Neural-network predictions for known or invented materials.

Calculations on YSc2Pt2Al3 in Amm2, orthorhombic with ML-r2SCAN yield a volume-specific absorption cross-section σ_abs/V of a small sphere in H₂O (400–700 nm) of 18.4 μm²/μm³.
Calculations on YZrPt4Al2 in P-6m2, hexagonal with ML-r2SCAN yield a volume-specific absorption cross-section σ_abs/V of a small sphere in H₂O (400–700 nm) of 15.5 μm²/μm³.
With ML-r2SCAN, we obtain for Hf2Zr7Ta4Al3 in R-3m, rhombohedral a volume-specific absorption cross-section σ_abs/V of a small sphere in H₂O (400–700 nm) of 13.8 μm²/μm³.
Calculations on AlFe13SiSn in P212121, orthorhombic with ML-r2SCAN yield a volume-specific absorption cross-section σ_abs/V of a small sphere in H₂O (400–700 nm) of 15.8 μm²/μm³.
Calculations on NbPd6Ca in P4/mmm, tetragonal with ML-r2SCAN yield a volume-specific absorption cross-section σ_abs/V of a small sphere in H₂O (400–700 nm) of 10.2 μm²/μm³.
Calculations on Y4ScSe5 in I4/mmm, tetragonal with ML-r2SCAN yield a volume-specific absorption cross-section σ_abs/V of a small sphere in H₂O (400–700 nm) of 50.4 μm²/μm³.
With ML-r2SCAN, we obtain for MgZn2Ga2 in Immm, orthorhombic a volume-specific absorption cross-section σ_abs/V of a small sphere in H₂O (400–700 nm) of 5.74 μm²/μm³.
With ML-r2SCAN, we obtain for Ca3ScAg2Sn2 in P-6, hexagonal a volume-specific absorption cross-section σ_abs/V of a small sphere in H₂O (400–700 nm) of 19.6 μm²/μm³.
Calculations on ordered SrZn0.2Mg0.8 in P21, monoclinic with ML-r2SCAN yield a volume-specific absorption cross-section σ_abs/V of a small sphere in H₂O (400–700 nm) of 36.6 μm²/μm³.
With ML-r2SCAN, we obtain for Ga2BC2 in I4/mmm, tetragonal a volume-specific absorption cross-section σ_abs/V of a small sphere in H₂O (400–700 nm) of 12.0 μm²/μm³.
Calculations on ZrCu2Rh in F-43m, cubic with ML-r2SCAN yield a volume-specific absorption cross-section σ_abs/V of a small sphere in H₂O (400–700 nm) of 11.2 μm²/μm³.
Calculations on Mo3Cr3Ga2 in Pmm2, orthorhombic with ML-r2SCAN yield a volume-specific absorption cross-section σ_abs/V of a small sphere in H₂O (400–700 nm) of 9.4 μm²/μm³.
Calculations on Sr2CuZn4Ga3 in P-4m2, tetragonal with ML-r2SCAN yield a volume-specific absorption cross-section σ_abs/V of a small sphere in H₂O (400–700 nm) of 19.3 μm²/μm³.
Calculations on Hf3Zn3Ga3AgAu2 in Pmmm with ML-r2SCAN yield a volume-specific absorption cross-section σ_abs/V of a small sphere in H₂O (400–700 nm) of 14.2 μm²/μm³.
With ML-r2SCAN, we obtain for ordered Ti0.5Zr1.5Ir in Pmc21, orthorhombic a volume-specific absorption cross-section σ_abs/V of a small sphere in H₂O (400–700 nm) of 11.9 μm²/μm³.
With ML-r2SCAN, we obtain for Li3Ag3Zn2 in Amm2, orthorhombic a volume-specific absorption cross-section σ_abs/V of a small sphere in H₂O (400–700 nm) of 24.7 μm²/μm³.
With ML-r2SCAN, we obtain for Ba3Sr3MgZn2 in P2, monoclinic a volume-specific absorption cross-section σ_abs/V of a small sphere in H₂O (400–700 nm) of 48.1 μm²/μm³.
With ML-r2SCAN, we obtain for Ti8Bi2S in C2/m, monoclinic a volume-specific absorption cross-section σ_abs/V of a small sphere in H₂O (400–700 nm) of 13.0 μm²/μm³.
Calculations on SrAu3Ge in I4mm, tetragonal with ML-r2SCAN yield a volume-specific absorption cross-section σ_abs/V of a small sphere in H₂O (400–700 nm) of 21.9 μm²/μm³.
Calculations on Zr5Ca3P in P63/mcm, hexagonal with ML-r2SCAN yield a volume-specific absorption cross-section σ_abs/V of a small sphere in H₂O (400–700 nm) of 18.2 μm²/μm³.
Calculations on LaRu2PdGa4 in R-3m, rhombohedral with ML-r2SCAN yield a volume-specific absorption cross-section σ_abs/V of a small sphere in H₂O (400–700 nm) of 18.1 μm²/μm³.
Calculations on La2Al2InPt5Au4 in C2, monoclinic with ML-r2SCAN yield a volume-specific absorption cross-section σ_abs/V of a small sphere in H₂O (400–700 nm) of 19.3 μm²/μm³.
With ML-r2SCAN, we obtain for ZnZr2Ir3 in P-3m1, trigonal a volume-specific absorption cross-section σ_abs/V of a small sphere in H₂O (400–700 nm) of 11.6 μm²/μm³.
With ML-r2SCAN, we obtain for MgP in P63/mmc, hexagonal a volume-specific absorption cross-section σ_abs/V of a small sphere in H₂O (400–700 nm) of 10.0 μm²/μm³.